The numbers that follow are not calculations or measurements: all are machine-learned estimates of what the specified method would give. Some random noise has been added.

For the O–Ru complex (O$_{S}$–Ru$_{i}$) in zincblende ZnS (F$\bar{4}$3m), the pair binding energy for neutral pair from neutral constituents (> 0 is attractive) expected from estimated HSE06 is 1.3 eV.
Based on estimated r2SCAN+rVV10, the relaxed adhesion energy (work per area to split the interface, minimized over which surface keeps the impurity) for Rh (001) on CaTiO3 (100) (orthorhombic perovskite structure) with 1.2e15 atoms/cm² of H trapped beneath the film (remark: this method failed a lab check: a work of adhesion's change between two substrates) is estimated at 0.7 J/m2.
In the case of Sr on the W sublattice adjacent to one Al atom adsorbed on the sheet in single-layer WS2 (remark: all defects neutral), the defect-defect binding energy from estimated HSE06 is about 2.3 eV.
Evaluating the E_bind (neutral defects, energy released on pairing) for a Nb–Na defect pair (Nb_{Ge}–Na_{i}) in zinc-blende SiGe (No. 216, an ordered alloy) with estimated HSE06 gives 1.0 eV.
With the estimated r²SCAN functional, the dopant segregation energy (best interface site relative to the semiconductor interior, negative if the interface is preferred) for one B atom in place of a host Si atom at the interface between a-Y0.8Sr0.2O1.4 and Si (001) (remark: an idealized interface; a learned potential made the glass) works out to -0.2 eV.
For an interface between GdSi2 and Si (110) containing Al at an interstitial site (remark: an idealized interface), the estimated r²SCAN segregation energy is -2.8 eV.
We consider one Co atom in an interstitial position at the interface of Si (111) with an overlayer of Ni3Sb (relaxed from COD 1537947) (remark: an idealized interface), for which the estimated r²SCAN dopant segregation energy is -1.7 eV.
Checked the estimated HSE06 complex binding energy (positive means attraction) for neutral defects for the Mn_La–Mg_La center in rhombohedral lanthanum aluminium oxide (R-3c) and got 0.78 eV.
What does estimated HSE06 give for the neutral-interstitial binding energy of one Ti atom in an interstitial position held at a monovacancy with two Zn substituted in its first shell in α-Ge? 2.7 eV.
